compound  symmetry  system  method  work function φ [eV]
Y2Ta2C3(10-17) surface  R-3m, no. 166  -  ML-r2SCAN  3.29
Pd5Al2Ge  Pbam  (031) surface  ML-LDA  5.06
Ti36Ag4SnTe35P3(102) surface  I4/mmm, no. 139  -  ML-r2SCAN+rVV10  4.14
Zn2Cu3AgO5(100) surface  P4mm, no. 99  -  ML-r2SCAN+rVV10  5.17